Estimated by a model fitted to DFT

| compound | method | remark | work per unit area to separate the interface into two free surfaces [J/m²] |
|---|---|---|---|
| Cs2Se3(010)/NdS2(100) interface | ML-estimated r2SCAN+rVV10 | - | 0.45 |
| ScGe2(021)/SnO(001) interface | ML-estimated r2SCAN+rVV10 | this method failed a lab check: work of separation | 0.72 |
| Ag(110)/TaVO5(100) interface | ML-estimated r2SCAN+rVV10 | this method failed a lab check: work of separation | 0.46 |
| TiAl3(112)/SrAg5(11-21) interface | ML-estimated r2SCAN+rVV10 | - | 2.07 |